{"formula": "K2Ag2US4", "sg": "C2/m, no. 12", "xc": "ML-r²SCAN", "formation energy with spin-orbit coupling [eV/atom]": -1.26}
{"formula": "ordered Sr2.5Ca2.5Ga4Sn", "sg": "Fmmm, no. 69", "xc": "ML-r²SCAN", "resistivity times mean free path [×10⁻¹⁶ Ω m²]": 44.5}
{"formula": "Pnma tin sesquisulfide (001) grown on R-3m TlErS2 (0001)", "xc": "ML-r2SCAN+rVV10 with HSE06 band edges", "remark": "4f levels left out", "conduction offset (film less substrate) [eV]": -1.67}
{"formula": "RbMg2(BO3)Br2", "sg": "R32", "xc": "ML-r2SCAN shifted to the HSE06 gap", "predicted onset above band gap [eV]": 0.327}